Machine-learning estimates, not calculations

Formula & Space group & Case & Method & Remark & Result \\
\hline
alpha-quartz silicon(IV) oxide & P3_221, no. 154 & Zr_Si-Fe_i associate & surrogate DFT-HSE06 & shallow levels aren't counted & acceptor ionization energy (0/−1) 7.4 eV \\
HfO2 (hafnium(IV) oxide) & Pca2_1, no. 29 & As_Hf-Vac_Hf associate & estimated DFT-HSE06 & shallow levels aren't counted & (−5/−7) defect level above the top of the valence band 5.44 eV \\
germanium-I & - & F_Ge-Te_Ge associate & ML-DFT-HSE06 & shallow levels aren't counted & acceptor ionization energy (0/−1) 0.73 eV \\
cubic yttrium oxide & - & Mn-for-Y substitution neighboring a Sb-for-Y substitution & surrogate DFT-HSE06 & shallow levels aren't counted & (+1/−1) defect level above the top of the valence band 3.44 eV \\
4H-SiC & P63mc & interstitial F next to interstitial Li & ML-estimated DFT-HSE06 & shallow levels aren't counted & (+2/0) defect level above the top of the valence band 0.56 eV \\
anatase TiO2 & I41/amd & Zn on Ti's site next to interstitial Fe & ML-predicted DFT-HSE06 & shallow levels aren't counted & (+1/0) defect level above the top of the valence band 1.98 eV \\
wurtzite AlN & P63mc & B on Al's site next to interstitial Li & ML-DFT-HSE06 & shallow levels aren't counted & (+2/+1) defect level above the top of the valence band 0.05 eV \\
zinc-blende indium monophosphide & - & B_In-P_In associate & surrogate DFT-HSE06 & shallow levels aren't counted & (+1/0) defect level above the top of the valence band 0.98 eV \\
HfZrO4 (hafnium zirconate) & Pc, no. 7 & C_Zr-Ti_Hf associate, an ordered alloy & ML-predicted DFT-HSE06 & shallow levels aren't counted & acceptor ionization energy (0/−1) 3.85 eV \\
c-elemental silicon & - & Li_i-Si_i associate & surrogate DFT-HSE06 & shallow levels aren't counted & (+1/0) defect level above the top of the valence band 0.6 eV \\
ceria (ceric oxide) & - & Cl_O-Re_Ce associate & surrogate DFT-HSE06 & shallow levels aren't counted & (+3/+2) defect level above the top of the valence band 2.48 eV \\
h-BN & P63/mmc & S on N's site next to Sr on B's site & ML-estimated DFT-HSE06 & shallow levels aren't counted & (+1/0) defect level above the top of the valence band 1.5 eV \\